Within ML-hybrid DFT (HSE06), the (101) surface plane of aluminium vanadate (AlVO₄) in Cmcm (from the bulk band edges) is found to have an ionization energy of 9.2 eV.
NbPt₂ on a diamond(110) substrate was studied in ML-DFT (r2SCAN), where its γ_int equals 4.4 J m⁻².
CsO₃SbSr in P2₁3 was studied in ML-DFT (r2SCAN), where its mean linear CTE at 300 K equals 16 ×10⁻⁶ K⁻¹.
The Bi_Sn defect in Sr-Sn compound Sr₂Sn in Pnma was studied in ML-hybrid DFT (HSE06) (remark: further charges may be stable), where its (0/1+) thermodynamic transition level above the valence band edge equals 0.6 eV.
Within ML-r²SCAN+rVV10, AuO₆SbSc₂ in Cmmm is found to have a heat of formation of -2.4 eV atom⁻¹.
Within ML-DFT (r2SCAN), amorphous Ga38Ti33Sc23Y6 oxynitride with 26% N (remark: a learned potential made the glass) is found to have a formation energy per atom (ΔEf) of -2.4 eV atom⁻¹.
rhodium mononitride (RhN) in P6₃/mmc was studied in ML-r²SCAN, quasi-harmonic to first order, where its mean linear thermal expansion coefficient at 300 K from r2SCAN equals 7 ×10⁻⁶ K⁻¹.
a-N₆₄Nb₃₆ was studied in ML-DFT (r2SCAN) (remark: a learned potential made the glass), where its volumetric mass density equals 5.5 g cm⁻³.
a-Sn₂₈Si₁₂Se₆₀ was studied in ML-hybrid DFT (HSE06) (remark: a learned potential made the glass), where its estimated electronic band gap ignoring tail states equals 2.1 eV.
AlH₈N₄Rb in P4/n was studied in ML-r²SCAN+rVV10, where its bulk elastic modulus equals 21 GPa.
Within ML-r²SCAN+rVV10, a-Ge₂₆Se₆₅Te₉ (remark: a learned potential made the glass) is found to have an E-modulus of 14 GPa.
Within ML-r²SCAN+U and HSE06, potassium tetrafluoroferrate(III) (KFeF₄) in Cmcm is found to have a high-frequency relative permittivity of 2.2.